| Compound | Space group | System | Theory | Migration barrier [eV] |
|---|---|---|---|---|
| MnMg2O4 | I4_1/acd, no. 142 | magnesium vacancy diffusion, ion charge: 2, path: the easiest | ML-r²SCAN+U on a learned potential's paths | 0.86 |
| Ta6Zr3Sr2O23 | Cm, no. 8 | oxygen vacancy diffusion, ion charge: -2, path: the easiest | ML-r²SCAN on a learned potential's paths | 0.76 |
| calcium titanium oxide | R-3, no. 148 | calcium vacancy diffusion, ion charge: 2, path: the easiest | ML-r²SCAN on a learned potential's paths | 1.02 |
| Zn3Sr2Si | Fmmm, no. 69 | zinc interstitial migration, path: the easiest | ML-r²SCAN on a learned potential's paths | 0.32 |
| NpAgTlS3 | Cmcm, no. 63 | thallium vacancy diffusion, ion charge: 2, path: the easiest | ML-HSE06 on a learned potential's paths | 0.84 |
| LaRhNi3 | P4/nmm | La migration by the vacancy mechanism, path: the easiest | ML-r²SCAN on a learned potential's paths | 1.52 |
| Al3W2Zr4C3 | C2/c, no. 15 | aluminum vacancy diffusion, path: the easiest | ML-r²SCAN on a learned potential's paths | 0.99 |
| KHTeO3 | P-1, no. 2 | oxygen interstitial migration, path: the easiest | ML-HSE06 on a learned potential's paths | 0.59 |
| La2BaC6 | P-31m, no. 162 | barium vacancy diffusion, ion charge: 2, path: the easiest | ML-r²SCAN on a learned potential's paths | 1.09 |
| C14H16AlNS2 | P-1 | H migration by the vacancy mechanism, charge: 3, path: the easiest | ML-r²SCAN on a learned potential's paths | 0.70 |
| Sn4Lu3GdO14 | C2/c, no. 15 | lutetium vacancy diffusion, ion charge: 3, path: the easiest | ML-HSE06 on a learned potential's paths | 2.78 |
| Mn7BiY8O24 | P-1, no. 2 | oxygen vacancy diffusion, path: the easiest | ML-r²SCAN on a learned potential's paths | 0.84 |